Surrogate-model predictions

ML-r2SCAN+rVV10 predicts that Fm-3m PbTe(110) grown on F-43m DyNiSb(110) has a separation work of 1.5 J m-2.

ML-r2SCAN+rVV10 gives P6/mmm LaZn5(0001) grown on R-3c NdAlO3(0001) (remark: this method failed a lab check: work of separation) a separation work of 1.3 J m-2.

ML-r2SCAN+rVV10 predicts that Immm Nb3B4(001) grown on R3m MoS2(0001) (remark: this method failed a lab check: work of separation) has a separation work of 1.6 J m-2.

ML-r2SCAN+rVV10 predicts that Pm-3m LaZn(111) grown on Pm-3m ZrRu(100) has a separation work of 3.9 J m-2.

ML-r2SCAN+rVV10 gives Pnma Pt2Ge3(001) grown on I4/mmm Pt2Si(101) a separation work of 2.2 J m-2.

ML-r2SCAN+rVV10 gives P63/mmc Re(10-11) grown on Pn-3m Cu2O(111) (remark: this method failed a lab check: work of separation) a separation work of 3.1 J m-2.

ML-r2SCAN+rVV10 gives Pm-3n V3Sn(100) grown on P63mc CdBr2(0001) (remark: this method failed a lab check: work of separation) a separation work of 0.6 J m-2.

ML-r2SCAN+rVV10 predicts that P42/mnm IrO2(100) grown on Pm-3m MgAg(110) has a separation work of 3.8 J m-2.

ML-r2SCAN+rVV10 predicts that Fd-3m LaMg2(110) on P63/mmc Dy(0001) has a separation work of 1.9 J m-2.

ML-r2SCAN+rVV10 predicts that P63/mmc ScAl3C3(10-10) grown on Fm-3m CdO(100) has a separation work of 1.6 J m-2.

ML-r2SCAN+rVV10 gives I-42d AgInSe2(103) on Fm-3m GeTe(110) a separation work of 0.4 J m-2.

ML-r2SCAN+rVV10 predicts that P-3m1 MgCl2(0001) on Ibam Ba2ZnAs2(010) has a separation work of 0.3 J m-2.

ML-r2SCAN+rVV10 gives Im-3m Mo(111) grown on I41/a CaZnF4(001) (remark: this method failed a lab check: work of separation) a separation work of 1.2 J m-2.

ML-r2SCAN+rVV10 predicts that C2/m TaSb2(20-1) grown on P63mc CdSe(11-20) (remark: this method failed a lab check: work of separation) has a separation work of 0.4 J m-2.

ML-r2SCAN+rVV10 gives P-3m1 ZrTe2(0001) on Pnma GdAlO3(110) (remark: this method failed a lab check: work of separation) a separation work of 0.3 J m-2.

ML-r2SCAN+rVV10 gives In(101) in contact with TiC(001) (rock salt type) (remark: this method has passed no lab check, and failed one on pairs that react) an ideal work of separation (W_sep) of 1.5 J m-2.

ML-r2SCAN+rVV10 predicts that Fm-3m PbTe(100) grown on P-421m BaSe3(001) has a separation work of 0.3 J m-2.

ML-r2SCAN+rVV10 predicts that Sr(001) in contact with ZrO2(001) (baddeleyite structure) (remark: this method failed a lab check: a work of adhesion's change between two substrates) has an ideal work of separation (W_sep) of 1.3 J m-2.

ML-r2SCAN+rVV10 gives P4/mmm MnPt(101) grown on Cmc21 Al4CO4(010) (remark: this method failed a lab check: work of separation) a separation work of 1.2 J m-2.

ML-r2SCAN+rVV10 gives P21212 Pd7Se4(010) on I4/mcm Nb5Si3(100) a separation work of 3.7 J m-2.

ML-r2SCAN+rVV10 predicts that Pnma SrCaGe(001) grown on P63/mmc MoTe2(0001) has a separation work of 0.6 J m-2.

ML-r2SCAN+rVV10 predicts that I-42d CaGeN2(001) grown on Pm-3m KZnF3(100) has a separation work of 1.9 J m-2.

ML-r2SCAN+rVV10 predicts that Pbam Y4C5(010) grown on Pnma Cr3C2(001) has a separation work of 3.6 J m-2.

ML-r2SCAN+rVV10 predicts that I4/mcm Ta2Si(211) grown on I4/mcm Fe2B(211) has a separation work of 4.5 J m-2.

ML-r2SCAN+rVV10 gives Fd-3m NdMg2(111) grown on Pmmn Cu3Al(100) a separation work of 2.4 J m-2.

ML-r2SCAN+rVV10 gives Cmcm HfSi2(010) grown on Pm-3m Po(100) a separation work of 1.8 J m-2.

ML-r2SCAN+rVV10 gives Fm-3m SrS(100) grown on P-3m1 Hf2N2S(0001) a separation work of 0.7 J m-2.

ML-r2SCAN+rVV10 predicts that I4/mmm Pt2Si(112) grown on C2/c ZrMo2O8(001) (remark: this method failed a lab check: work of separation) has a separation work of 0.8 J m-2.

ML-r2SCAN+rVV10 predicts that P-6m2 MoP(10-10) on I4/mmm Ba2PbO4(110) (remark: this method failed a lab check: work of separation) has a separation work of 1.7 J m-2.

ML-r2SCAN+rVV10 gives P6422 TaSi2(0001) grown on P63/mmc MoS2(0001) (remark: this method failed a lab check: work of separation) a separation work of 0.7 J m-2.

ML-r2SCAN+rVV10 gives Sb(0001) in contact with MgWO4(010) (wolframite type) (remark: this method failed a lab check: a work of adhesion's change between two substrates) an ideal work of separation (W_sep) of 0.3 J m-2.

ML-r2SCAN+rVV10 gives Cmcm YGe(001) grown on P63/mmc NiAs(10-10) a separation work of 1.8 J m-2.